ML-HSE06 gives amorphous (SiO2)0.57(SrO)0.43 (remark: a learned potential made the glass) an estimated gap with tail states of 5.3 eV. ML-HSE06 gives amorphous Ge36Se48S16 (remark: a learned potential made the glass) an estimated gap without tail states of 2.2 eV. ML-HSE06 gives amorphous Si59Sr35Y6 oxide (remark: a learned potential made the glass) an estimated gap with tail states of 5.4 eV. ML-r²SCAN predicts that amorphous La0.65Si0.35O1.039N0.424 (remark: a learned potential made the glass) has an estimated gap with tail states of 3.0 eV. ML-r²SCAN gives amorphous Si87Sr8Y5 oxide (remark: a learned potential made the glass) an estimated gap with tail states of 4.6 eV. ML-r²SCAN gives amorphous (SiO2)0.857(La2O3)0.091(Al2O3)0.051 (remark: a learned potential made the glass) an estimated gap with tail states of 4.5 eV. ML-HSE06 gives amorphous Ge17As22Se61 (remark: a learned potential made the glass) an estimated gap without tail states of 2.3 eV. ML-r²SCAN gives amorphous Al0.45Si0.4Y0.15O1.133N0.378 (remark: a learned potential made the glass) an estimated gap with tail states of 3.5 eV. ML-r²SCAN gives amorphous Si0.36Al0.33Sc0.31O1.486N0.129 (remark: a learned potential made the glass) an estimated gap with tail states of 3.7 eV. ML-HSE06 predicts that amorphous Si51Mg39Sc10 oxynitride with 22% N (remark: a learned potential made the glass) has an estimated gap with tail states of 4.4 eV. ML-r2SCAN+D3 predicts that amorphous Ge18As15Se67 (remark: a learned potential made the glass) has an estimated gap without tail states of 1.8 eV. ML-HSE06 gives amorphous Si0.85Sr0.1Y0.05O1.738N0.091 (remark: a learned potential made the glass) an estimated gap with tail states of 5.1 eV. ML-HSE06 gives amorphous Se69Sc31 oxide (remark: a learned potential made the glass) an estimated gap with tail states of 4.6 eV. ML-HSE06 gives amorphous Sb35Ge5Se60 (remark: a learned potential made the glass) an estimated gap without tail states of 1.9 eV. ML-r²SCAN predicts that amorphous As72Sr16Ta12 oxynitride with 18% N (remark: a learned potential made the glass) has an estimated gap with tail states of 2.7 eV. ML-r2SCAN+D3 gives amorphous Sb13Te8Se79 (remark: a learned potential made the glass) an estimated gap without tail states of 1.1 eV.